Machine-learning estimates for real and hypothetical materials (not calculations)

Within ML-r2SCAN, hexagonal Y$_{2}$Rh$_{3}$Zn (P6$_{3}$/mmc) is found to have a Drude plasma frequency of 3.44 eV. Within ML-r2SCAN, orthorhombic Se$_{3}$Co$_{4}$Si$_{4}$ (Immm) is found to have a Drude plasma frequency calculated with r2SCAN of 2.42 eV. Within ML-r2SCAN, monoclinic Hf$_{2}$Mg$_{2}$Zn$_{4}$Ga$_{4}$Pd (C2) is found to have a Drude plasma frequency of 3.86 eV. rhombohedral AlB (R3m) was studied in ML-r²SCAN, from the Fermi surface, where its average plasma frequency equals 8.77 eV. Within ML-r2SCAN, tetragonal CrFe$_{3}$Ir$_{4}$ (I4/mmm) is found to have a Drude plasma frequency of 3.90 eV. Within ML-r2SCAN, hexagonal Y$_{6}$Cu$_{7}$Ni$_{14}$As$_{9}$ (P$\bar{6}$m2) is found to have a Drude plasma frequency of 2.58 eV. PtAl3 (P21/m) was studied in ML-r2SCAN, where its Drude plasma frequency equals 5.20 eV. Within ML-r2SCAN, monoclinic Pd$_{8}$PtAs$_{2}$ (C2/m) is found to have a Drude plasma frequency of 3.61 eV.